1. Cr(110) on top of ZnO(11−20): ML-r2SCAN+rVV10 with HSE06 band edges φ_Bn -0.3 eV
2. Cu(001) on top of Hf-ended SrHfO3(101): ML-r2SCAN+rVV10 with HSE06 band edges φ_Bn 2.5 eV
3. Bi(0001) on YPO4(100) (zircon structure): ML-r2SCAN+rVV10 with HSE06 band edges φ_Bn 3.5 eV
4. Zn(0001) on top of LaInO3(100): ML-r2SCAN+rVV10 with HSE06 band edges φ_Bn 1.3 eV